Surrogate-model predictions

NaTmS2 (0001) covered by V (100) was studied in surrogate r2SCAN+rVV10 (remark: this method failed a lab check: work of separation), where its work of separation equals 1.26 J/m².

Within surrogate r2SCAN+rVV10, TiS2 (0001) covered by Re (10-10) (remark: this method failed a lab check: work of separation) is found to have a work of separation of 2.26 J/m².

BaPd (010) covered by CuMnAs (100) was studied in surrogate r2SCAN+rVV10, where its work of separation equals 1.28 J/m².

Within surrogate r2SCAN+rVV10, AgMg(110) on Si-ended RuSi(111) (caesium chloride structure) (remark: this method has passed no lab check, and failed one on pairs that react) is found to have a work of separation of 2.22 J/m².

Within surrogate r2SCAN+rVV10, NaCl (100) covered by monoclinic MoO2 (010) (remark: this method failed a lab check: work of separation) is found to have a work of separation of 0.3 J/m².

Fm-3m Ac(110) on P63/mmc AuSn(10-11) was studied in surrogate r2SCAN+rVV10, where its work of separation equals 2.55 J/m².

Within surrogate r2SCAN+rVV10, Ta(110) on SiO2(0001) (quartz structure) (remark: this method failed a lab check: a work of adhesion's change between two substrates) is found to have a work of separation of 0.24 J/m².

Within surrogate r2SCAN+rVV10, BaMoO3 (100) covered by TiC (100) is found to have a work of separation of 1.93 J/m².